Estimates for ideal, clean interfaces

Ni(111) on SnO2-terminated BaSnO3(001) by ML-r2SCAN+rVV10 (remark: this method failed a lab check: a work of adhesion's change between two substrates) => work of separation 2.02 J/m²
tetragonal AgAlSe2(110) covered by cubic ScF3(110) by ML-r2SCAN+rVV10 => work of separation 0.9 J/m²